According to ML-r2SCAN meta-GGA, the (101) tetragonal Fe3V2 surface [I4/mmm, tetragonal] has a work function of 3.92 eV.
At the ML-r2SCAN meta-GGA level, orthorhombic ordered Hf2Sc2TaSi1.5Ge1.5 [Pmmn, orthorhombic] shows an enthalpy of formation of -0.78 eV per atom.
At the ML-r2SCAN meta-GGA level, amorphous Si76Sr14La10 oxide (remark: a learned potential made the glass) shows a zero-frequency dielectric constant of 6.98.
According to ML-r2SCAN+rVV10 with HSE06 band edges, Cd(0001) deposited on ZnF2(100) has a Schottky barrier to the conduction band of 0.28 eV.
At the ML-r2SCAN meta-GGA level, Ag6SnMoS8 [F-43m] (at 300 K) shows a lattice thermal conductivity κ_pure of isotopically pure material of 0.63 W/m·K.
According to ML-r2SCAN meta-GGA, triclinic Ca4CoGe4Ni3 [P1, triclinic] has a bulk elastic modulus of 67 GPa.
According to ML-r2SCAN+rVV10, melt-quenched amorphous Zr0.74Al0.13Mg0.13O1.805 (remark: a learned potential made the glass) has a density of 5.03 g/cm3.
At the ML-r2SCAN meta-GGA level, tetragonal CoH6LiRb2 [P4/m, tetragonal] shows an enthalpy of formation of -0.32 eV per atom.
At the ML-r2SCAN+rVV10 level, ZrS2 monolayer in contact with Co(0001) shows a rigid work of separation of 1.44 J/m^2.
At the ML-r2SCAN meta-GGA level, amorphous iron-cobalt (62 at.% Fe and 38 at.% Co) (remark: a learned potential made the glass) shows an energy of formation from the elements of 0.05 eV per atom.
According to ML-r2SCAN meta-GGA, monoclinic Cr4HoMo4Ni4Sc [P2/m, monoclinic] has an enthalpy of formation of -0.04 eV per atom.
According to ML-r2SCAN+rVV10, Ca(001) on Mg2SiO4(100) (olivine structure) (remark: this method failed a lab check) has an ideal work of separation of 1.05 J/m^2.